Machine-learning estimates, not calculations

Formula; Theory; Separation work [J/m2]
Cmcm AgCuS(010) on P-4m2 AlGaAs2(001) [zincblende (100)]; estimated r²SCAN+rVV10; 1.1